formula, space group, system, method, remark, result
In0.125Al0.875As0.625Sb0.375/In0.5Al0.1875Ga0.3125As0.5625P0.4375 heterostructure on In0.25Al0.75As(001), -, -, ML-HSE06+SOC, this method failed a lab check, barrier height for electrons going from In0.125Al0.875As0.625Sb0.375 to In0.5Al0.1875Ga0.3125As0.5625P0.4375 -0.35 eV
NiMnTeO6, P42nm, -, ML-HSE06, -, high-frequency dielectric constant 6.26
YGaF6, Pc, -, ML-r2SCAN, -, predicted energy gap 7.36 eV
"TlErS2(0001)/RbO(011), coincidence cell 3", -, -, ML-r2SCAN+rVV10, this method failed a lab check, work per unit area to separate the interface into two free surfaces 0.39 J m⁻²
trigonal PtS2, P-3m1, "V_S migration, path: the easiest", ML-r2SCAN+rVV10 on a learned potential's paths, -, activation barrier for hopping 2.01 eV
monoclinic Bi14O36W5, C2, -, ML-HSE06, -, predicted energy gap 3.62 eV
β-Al0.25In0.25Ga1.5O3/β-Al1.5In0.5O3 on β-Al1.5In0.5O3(001), -, -, an ML model of a dielectric-dependent hybrid+SOC, this method failed a lab check, barrier height for holes going from β-Al0.25In0.25Ga1.5O3 to β-Al1.5In0.5O3 0.30 eV
LuIr2(110)/ThNiSn(110), -, -, ML-r2SCAN+rVV10, this method failed a lab check, work per unit area to separate the interface into two free surfaces 3.73 J m⁻²
amorphous Ge7Se71Te22, -, -, ML-r2SCAN+rVV10, a learned potential made the glass, mass per unit volume 4.63 g/cm3
BaTiO3/LaxY1−xInO3 (x = 0.5) heterostructure on SrTiO3(001), -, -, an ML model of a dielectric-dependent hybrid+SOC, this method failed a lab check, barrier height for electrons going from BaTiO3 to La0.5Y0.5InO3 1.56 eV
triclinic Gd4O12Zr3, P1, Ta_Zr, ML-HSE06, further charges may be stable, (1+/0) defect level above the top of the valence band 4.65 eV
NiAl(110)/Ta2O5(100), -, -, ML-r2SCAN+rVV10, this method failed a lab check, work per unit area to separate the interface into two free surfaces 0.91 J m⁻²
cubic CaSc2Se4(100) slab, Fd-3m, -, ML-r2SCAN+rVV10, -, surface energy 0.65 J m⁻²
trigonal Cr6Fe2InMn3Tc6, P3m1, -, ML-r2SCAN, -, shear modulus G 85 GPa
a-SiO2/a-HfO2 (oxide layer: 75% Ti + 25% Pb), -, -, ML-r2SCAN, a learned potential made the glass; this method failed a lab check; the HfO2 is largely crystalline, threshold-voltage change (ΔVTH) -0.296 V
monoclinic MgNbO9Ra3Ta, P2, -, ML-r2SCANh, -, static dielectric constant κ 26.0